The following values are all machine-learning estimates of the named functional's results, rather than calculations or measurements. Some random noise has been added.

The short answer is that the ML-predicted HSE binding energy for neutral pair from neutral constituents (energy released on pairing) for the In-Cd pair (In(Sr)–Cd(Ti)) in tetragonal TiSrO3 is about 3.7 eV.
Entry for Cl on O's site next to interstitial Cr in monoclinic ZrO2 (P21/c): ML-predicted HSE binding energy (positive if they attract) (between neutral defects) = -0.42 eV.
Going by ML-predicted HSE, the association energy for neutral defects (energy cost of separating the pair) for the complex formed by an interstitial tantalum atom and an interstitial copper atom in GaN should be about 1.28 eV.
Using ML-predicted HSE, we find that the E_b for neutral defects (positive = bound) for Br on As's site next to interstitial Li in zinc-blende AlAs (F-43m) is about 0.1 eV.
With ML-predicted HSE, the binding energy of the complex for neutral defects (positive if bound) for a defect pair of substitutional Cl and substitutional Br in cubic diamond (carbon) is about 2.3 eV.
According to ML-predicted HSE, the binding energy (positive if they attract) (between neutral defects) for C on As's site next to interstitial Ru in zinc-blende AlAs (F-43m) equals 1.6 eV.
The entry for a defect pair of a germanium substitutional on hafnium and a vacancy on the oxygen sublattice in monoclinic ordered Hf$_{0.5}$Zr$_{0.5}$O$_{2}$ (#7, ordered alloy) records the ML-predicted HSE E$_{b}$ for neutral pair from neutral constituents (positive = bound) as 0.8 eV.
Going by ML-predicted HSE, the binding energy (positive if they attract) (between neutral defects) for a Se_O-As_O pair in N2 O1 Si2 (Cmc2_1) should be -0.67 eV.
